Estimated by a model fitted to DFT

At the ML-r²SCAN+rVV10 level, ZrN (100)/AuSn₄ (010) shows a work of separation per unit area of 1.4 J/m2.
At the ML-r²SCAN+rVV10 level, Zr(0001) on TiO2-ended SrTiO3(001) (cubic perovskite structure) (remark: this method failed a lab check: a work of adhesion's change between two substrates) shows an interface separation energy of 2.85 J/m2.
At the ML-r²SCAN+rVV10 level, HfMo₂ (110)/Rh (110) shows a work of separation per unit area of 6.27 J/m2.
According to ML-r²SCAN+rVV10, CoAl(110) on TiO2-ended SrTiO3(001) (cubic perovskite structure) (remark: this method failed a lab check: a work of adhesion's change between two substrates) has an interface separation energy of 1.48 J/m2.
According to ML-r²SCAN+rVV10, Co₂FeAl (111)/HfB₂ (112̄0) has a work of separation per unit area of 4.4 J/m2.
According to ML-r²SCAN+rVV10, Pnma SnSe(100) on R-3m RbLuSe2(11-20) has a work of separation per unit area of 0.43 J/m2.
At the ML-r²SCAN+rVV10 level, SrGa₄ (112)/Pt₆Si₅ (001) shows a work of separation per unit area of 2.33 J/m2.
According to ML-r²SCAN+rVV10, a Ti (0001) coating on YTaO₄ (1̄11) (remark: this method failed a lab check: a work of adhesion's change between two substrates) has an interface separation energy of 2.45 J/m2.